Approximate values from a learned model.

[ML-r2SCAN with HSE06 band edges] C₁₃H₁₆O₂ [P1̄], vacancy on the O sublattice (remark: further charges may be stable): donor level (0/+) above E_v = 0.86 eV
[ML-DD-RSH-CAM] Na₂MgSnTe₄ [I222], Mg-on-Sn antisite (remark: further charges may be stable): donor level (0/+) above E_v = 0.40 eV
[ML-hybrid DFT (HSE06)] HgCd₃Te₄ [I4̄2m], interstitial H atom (remark: further charges may be stable): donor level (0/+) above E_v = 1.14 eV
[ML-hybrid DFT (HSE06)] CaGa2SiAs4 [P42/nmc], Si on Ga's site (remark: further charges may be stable): donor level (0/+) above E_v = 0.67 eV
[ML-hybrid DFT (HSE06)] CuGa₃As₂Te₂ [P4̄m2], Sn on the Cu site (remark: further charges may be stable): donor level (0/+) above E_v = 0.95 eV
[ML-hybrid DFT (HSE06)] Li₂BeSiSe₄ [I4̄], In on the Se site (remark: further charges may be stable): donor level (0/+) above E_v = 2.01 eV
[ML-hybrid DFT (HSE06)] LiInMo₃O₈ [P3m1], interstitial H atom (remark: further charges may be stable): donor level (0/+) above E_v = 1.42 eV
[ML-r2SCAN+rVV10 with HSE06 band edges] N₁₉H₂₀S [Cmc2₁], vacancy on the S sublattice (remark: further charges may be stable): donor level (0/+) above E_v = 1.51 eV